Estimated by a model fitted to DFT

crystal  method  work of separation [J/m²]
P6_3/mmc PtSn (10-10) covered by Pm-3m LaMg (110)  estimated r2SCAN+rVV10  2.68
P-3m1 Sb2Te (0001) covered by Im-3m Mo (111)  estimated r2SCAN+rVV10  2.82